Approximate values: calculated results with some random noise added.

Approximate HSE06 hybrid DFT puts the pairing energy for neutral defects (energy cost of separating the pair) for a substitutional Be impurity at the B site adjacent to the B vacancy in h-BN (remark: Be_B–v_B(0) can rearrange into a lower defect; Be_B–v_B(0) has rearranged away from the named sites; Be_B–v_B can rearrange into a lower defect; v_B can rearrange into a lower defect) at about 2.6 eV.
Property: pairing energy for neutral defects (energy cost of separating the pair); system: a substitutional Ge impurity at the Si site adjacent to the N vacancy in beta-Si3N4; approximate HSE06 hybrid DFT value: about 1.3 eV.
The approximate HSE06 hybrid DFT data give the pairing energy for neutral defects (energy cost of separating the pair) for a substitutional Ge impurity adjacent to Cl at an interstitial site in diamond cubic Si as 0.34 eV.
The approximate HSE06 hybrid DFT number for the pairing energy for neutral defects (energy cost of separating the pair) of a Ga-on-As antisite defect adjacent to a substitutional Te impurity at the As site in zinc blende GaAs is 1.46 eV.
Using approximate HSE06 hybrid DFT, we find that the pairing energy for neutral defects (energy cost of separating the pair) for a substitutional C impurity at the N site adjacent to a substitutional Mg impurity at the Si site in beta-Si3N4 (P63/m) (remark: C_N–Mg_Si can rearrange into a lower defect) is about 1.52 eV.
The approximate HSE06 hybrid DFT value of the pairing energy for neutral defects (energy cost of separating the pair) for a substitutional Na impurity at the Mg site adjacent to the O vacancy in rock salt MgO is about 4.46 eV.
Checked the approximate HSE06 hybrid DFT pairing energy for neutral defects (energy cost of separating the pair) for a substitutional Ge impurity at the Y site adjacent to H at an interstitial site in bixbyite Y2O3 and got about 3.35 eV.
Property: pairing energy for neutral defects (energy cost of separating the pair); system: a substitutional Si impurity at the Ga site adjacent to the O self-interstitial in β-Ga2O3; approximate HSE06 hybrid DFT value: about 1.26 eV.
Modelling a substitutional N impurity at the P site adjacent to a substitutional Si impurity at the Ga site in zinc blende GaP (F-43m) with approximate HSE06 hybrid DFT, one finds that the pairing energy for neutral defects (energy cost of separating the pair) is about 0.8 eV.
The approximate HSE06 hybrid DFT functional places the pairing energy for neutral defects (energy cost of separating the pair) for a substitutional Si impurity at the B site adjacent to the B vacancy in cubic BAs at 2.13 eV.
